Estimates from a network trained on simulations for possibly hypothetical materials.

* melt-quenched amorphous TiO2-BaO-TeO2-Nb2O5 (25.5 mol% BaO, 14.9 mol% TeO2 and 6.4 mol% Nb2O5, balance TiO2): ML-r2SCAN+rVV10 (remark: a learned potential made the glass) Young modulus 69 GPa
* Zr-ended Zr2SnC(0001)/Co(0001) interface: ML-r2SCAN+rVV10 (remark: this method failed a lab check) work of separation 4.5 J/m^2
* CsYMgS3 (No. 63), (100) facet: ML-r2SCAN+rVV10 VBM depth below vacuum 5.0 eV
* Sc3NiSn2 (No. 62), (001) facet: ML-DFT-r2SCAN surface energy σ 1.2 J/m^2
* interface between ScB12 and CdSe(10-10): ML-r2SCAN with HSE06 band edges (remark: this method failed a lab check) electron barrier height -0.3 eV
* Cs2Y2ZrS6 (No. 81): ML-r2SCAN+rVV10 conduction-band effective mass 0.8 m_e
* CrTiNbO6 (C2/c): ML-r2SCAN+U effective mass of holes 6 m_e
* NaRaIrH6 (No. 216), vacant Ir site (VIr): ML-DFT-HSE06 (remark: further charges may be stable) (0/+) thermodynamic transition level above the valence band edge 2.9 eV
* Pm-3m ScAl3(111) contact to Fm-3m NiO(100): ML-r2SCAN+rVV10 with HSE06 band edges (remark: this method failed a lab check) electron barrier height 2.3 eV
* P-4m2 CdZnTe2(112) [zincblende (110)]/Cmcm BaZnOS(110) junction: ML-r2SCAN+rVV10 (remark: this method failed a lab check) work of separation 0.8 J/m^2
* Fm-3m NdTe(100) contact to P63/mmc MgMoN2(10-12): ML-r2SCAN+rVV10 with HSE06 band edges (remark: this method failed a lab check; 4f levels left out) electron barrier height 1.1 eV
* ML WSSe (S side down) on an Al(111) electrode: ML-r2SCAN+rVV10 with HSE06 band edges (remark: this method failed a lab check) electron barrier height 0.4 eV